A fitted model's guesses for possibly hypothetical materials (not simulated directly):

1. Mg(0001) on TiO2(100) (rutile structure): ML-r²SCAN+rVV10 with HSE06 band edges Schottky barrier height for electrons 0.25 eV
2. Au(111)/SnO(001): ML-r²SCAN+rVV10 with HSE06 band edges Schottky barrier height for electrons -0.30 eV
3. Pt(001)/brookite-structured TiO2(110): ML-r²SCAN+rVV10 with HSE06 band edges Schottky barrier height for electrons 0.80 eV
4. TiN(001)/Al2SiO5(001): ML-r²SCAN+rVV10 with HSE06 band edges Schottky barrier height for electrons 2.51 eV
5. Al3Sc(111)/TiO2-terminated SrTiO3(001): ML-r²SCAN+rVV10 with HSE06 band edges Schottky barrier height for electrons 0.06 eV
6. Cd(0001) on Al2O3(0001) (corundum structure): ML-r²SCAN+rVV10 with HSE06 band edges Schottky barrier height for electrons 4.86 eV
7. Cd(0001)/YVO4(100): ML-r²SCAN+rVV10 with HSE06 band edges Schottky barrier height for electrons 0.25 eV
8. Cu(001)/anatase-structured TiO2(001): ML-r²SCAN+rVV10 with HSE06 band edges Schottky barrier height for electrons 0.16 eV
9. Bi(0001)/CdF2(111): ML-r²SCAN+rVV10 with HSE06 band edges Schottky barrier height for electrons 0.45 eV
10. Nb(110)/corundum-structured In2O3(0001): ML-r²SCAN+rVV10 with HSE06 band edges Schottky barrier height for electrons -0.74 eV
11. Tl(0001) on GaN(10−10) (wurtzite structure): ML-r²SCAN+rVV10 with HSE06 band edges Schottky barrier height for electrons 1.26 eV
12. Rh(001)/SnO2(101): ML-r²SCAN+rVV10 with HSE06 band edges Schottky barrier height for electrons 0.27 eV